Values estimated by a neural network for known or invented materials (not first-principles results)

Within ML-r2SCAN+rVV10, amorphous Si60Sb31W9 oxide (remark: a learned potential made the glass) is found to have an energy of formation from the elements of -2.40 eV atom⁻¹.
Within ML-r2SCAN+rVV10, Ti21.7Si11.7O66.7 glass (remark: a learned potential made the glass) is found to have an energy of formation from the elements of -3.15 eV atom⁻¹.
Within ML-r2SCAN+rVV10, GeSiTeSe glass (atomic ratio Ge:Si:Te:Se = 38:11:24:27) (remark: a learned potential made the glass) is found to have an energy of formation from the elements of -0.07 eV atom⁻¹.
amorphous Ta56Fe25Sr19 oxide was studied in ML-r2SCAN+rVV10 (remark: a learned potential made the glass), where its energy of formation from the elements equals -2.97 eV atom⁻¹.